Estimated by a model fitted to DFT

When Cl incorporated on the Se sublattice paired with the Be interstitial in zincblende ZnSe is calculated with ML-estimated HSE, the E_bind (EF at the CBM, positive = bound) is 0.41 eV. We ran ML-HSE on N incorporated on the O sublattice paired with Se incorporated on the O sublattice in A-type La2O3 and found that its E_bind ((N_O–Se_O)[−] from N_O[−] + Se_O[0], positive = bound) is 0.17 eV. We ran ML-HSE on Ga on Mg's site next to Nb on Mg's site in MgO in Fm-3m (remark: shallow levels aren't counted) and found that its (0/−) level relative to the valence band maximum is 5.71 eV. We ran ML-r²SCAN on C interstitial migration in zincblende GaSb (q=+2) and found that its migration barrier is 0.73 eV. We ran ML-estimated HSE on Mg incorporated on the Ge sublattice paired with Se incorporated on the O sublattice in rutile GeO2 and found that its E_bind (neutral defects, positive = bound) is 2.16 eV. We ran ML-predicted r²SCAN on Ta interstitial migration in bulk 2H-WS2 (q=+5) and found that its migration barrier is 1.6 eV. We ran ML-HSE on Hf incorporated on the Al sublattice paired with Ta incorporated on the Al sublattice in w-AlN and found that its E_bind ((Hf_Al–Ta_Al)[−] from Hf_Al[−] + Ta_Al[0], positive = bound) is 1.75 eV. We ran estimated r²SCAN on Ga interstitial migration in garnet Y3Al5O12 (q=+3) and found that its migration barrier is 0.9 eV. We ran ML-HSE on Be incorporated on the Hf sublattice paired with Lu incorporated on the Hf sublattice in m-HfO2 (remark: shallow levels aren't counted) and found that its (0/−) level relative to the valence band maximum is 1.02 eV. When Hf incorporated on the Al sublattice paired with Sn incorporated on the Al sublattice in θ-Al2O3 is calculated with ML-estimated HSE (remark: shallow levels aren't counted), the (−/2−) level relative to the valence band maximum is 6.05 eV. We ran ML-estimated HSE on C on O's site next to interstitial Co in HfZrO4 in Pc (an ordered alloy) (remark: shallow levels aren't counted) and found that its (8+/7+) level relative to the valence band maximum is 1.81 eV. When Hf interstitial migration in zircon-type ZrSiO4 (q=+2) is calculated with ML-predicted r²SCAN, the migration barrier is 0.51 eV.